Machine-learning estimates, not calculations

When rhombohedral Bi2GeTe4 (0001) with a hexagonal WC (11-20) overlayer is calculated with surrogate r2SCAN+rVV10 (remark: this method failed a lab check: work of separation), the work of interfacial separation is 1.3 J m-2. We ran surrogate r2SCAN+rVV10 on cubic HfPdSn (100) with a cubic VN (100) overlayer (remark: this method failed a lab check: work of separation) and found that its work of interfacial separation is 1.5 J m-2.